Machine-learning estimates, not calculations

At the estimated r2SCAN+rVV10 level, a PaN(100) [Fm-3m]/SrHfO3(010) [Pnma] junction (remark: this method failed a lab check: work of separation) shows a W_sep of 1.89 J/m².

At the estimated r2SCAN+rVV10 level, a MnPt(001) [P4/mmm]/SrSn(111) [Cmcm] junction shows a W_sep of 2.14 J/m².

According to estimated r2SCAN+rVV10, an OsAl2(101) [I4/mmm]/SnS2(0001) [P-3m1] junction has a W_sep of 1.84 J/m².

According to estimated r2SCAN+rVV10, a ThCl4(101) [I41/amd]/PbTiO3(100) [P4mm] junction has a W_sep of 0.33 J/m².

According to estimated r2SCAN+rVV10, Ru(0001) on Si3N4(10−10) (α-silicon nitride structure) (remark: this method failed its lab check) has a W_sep of 2.8 J/m².

According to estimated r2SCAN+rVV10, Fm-3m NbC(100) on P42/mnm V8N(100) has a W_sep of 4.32 J/m².

According to estimated r2SCAN+rVV10, a NbIr3(100) [Pm-3m]/Hf2Si(211) [I4/mcm] junction has a W_sep of 5.68 J/m².

According to estimated r2SCAN+rVV10, a RbCaF3(110) [Pm-3m]/AlSb(100) [F-43m] junction has a W_sep of 0.72 J/m².

At the estimated r2SCAN+rVV10 level, a SrPd2(100) [Fd-3m]/CaZrO3(010) [Pnma] junction (remark: this method failed a lab check: work of separation) shows a W_sep of 1.47 J/m².

At the estimated r2SCAN+rVV10 level, a GaSe(0001) [P-6m2]/Cu2CdSiS4(010) [Pmn21] junction shows a W_sep of 0.28 J/m².

At the estimated r2SCAN+rVV10 level, a Sb2Te(0001) [P-3m1]/WC(10-11) [P-6m2] junction shows a W_sep of 1.69 J/m².

At the estimated r2SCAN+rVV10 level, a B(10-11) [R-3m]/SiO2(101) [I-42d] junction shows a W_sep of 3.18 J/m².

At the estimated r2SCAN+rVV10 level, a Nb5Si3(110) [I4/mcm]/Ti3AlN(110) [Pm-3m] junction shows a W_sep of 3.98 J/m².

At the estimated r2SCAN+rVV10 level, a TbN(100) [Fm-3m]/Bi2Se3(0001) [R-3m] junction shows a W_sep of 0.61 J/m².

At the estimated r2SCAN+rVV10 level, a Hf5Ge3(10-10) [P63/mcm]/Zr5Te4(100) [I4/m] junction shows a W_sep of 1.73 J/m².

According to estimated r2SCAN+rVV10, P63/mmc Sr(0001) on P63/mmc Dy(0001) has a W_sep of 1.34 J/m².

At the estimated r2SCAN+rVV10 level, an YSb(100) [Fm-3m]/HfB2(10-11) [P6/mmm] junction shows a W_sep of 2.16 J/m².

At the estimated r2SCAN+rVV10 level, the Ta-terminated tungsten carbide-type TaN(0001)–Re(0001) interface (remark: this method has passed no lab check, and failed one on pairs that react) shows a W_sep of 6.22 J/m².

According to estimated r2SCAN+rVV10, R-3m Bi3Se4(0001) on Pca21 ZrO2(100) (remark: this method failed a lab check: work of separation) has a W_sep of 0.31 J/m².

According to estimated r2SCAN+rVV10, a NiAs(10-10) [P63/mmc]/NiAl(110) [Pm-3m] junction has a W_sep of 1.84 J/m².

According to estimated r2SCAN+rVV10, a RbHoSe2(11-20) [R-3m]/CdS(10-10) [P63mc] junction has a W_sep of 0.63 J/m².

At the estimated r2SCAN+rVV10 level, a Sc3InN(100) [Pm-3m]/Mg(10-10) [P63/mmc] junction shows a W_sep of 1.69 J/m².

According to estimated r2SCAN+rVV10, a Fe4N(111) [Pm-3m]/TiO2(101) [P42/mnm] junction (remark: this method failed a lab check: work of separation) has a W_sep of 2.64 J/m².

At the estimated r2SCAN+rVV10 level, Cr(110) on SrMoO3(110) (cubic perovskite structure) (remark: this method has passed no lab check, and failed one on pairs that react) shows a W_sep of 2.84 J/m².

According to estimated r2SCAN+rVV10, a LaPb3(100) [Pm-3m]/Si(100) [Fd-3m] junction (remark: this method failed a lab check: work of separation) has a W_sep of 1.66 J/m².

At the estimated r2SCAN+rVV10 level, Fm-3m YP(100) on Pm-3m Ti3InN(100) shows a W_sep of 2.81 J/m².

At the estimated r2SCAN+rVV10 level, a TaSi2(0001) [P6422]/PdTe2(0001) [P-3m1] junction shows a W_sep of 1.49 J/m².

According to estimated r2SCAN+rVV10, Im-3m Ta(100) on Fm-3m K2O(111) (remark: this method failed a lab check: work of separation) has a W_sep of 0.49 J/m².

According to estimated r2SCAN+rVV10, a ThTe(110) [Pm-3m]/Zr3Si(100) [P42/n] junction has a W_sep of 2.44 J/m².

At the estimated r2SCAN+rVV10 level, a TiW(100) [Fd-3m] [bcc (100)]/Nb3Ge(100) [Pm-3n] junction shows a W_sep of 4.22 J/m².

According to estimated r2SCAN+rVV10, an AgAlTe2(110) [I-42d]/Sr2NI(10-14) [R-3m] junction has a W_sep of 0.7 J/m².

According to estimated r2SCAN+rVV10, Pm-3m HfIr3(100) on P63/mmc Be(0001) has a W_sep of 5.36 J/m².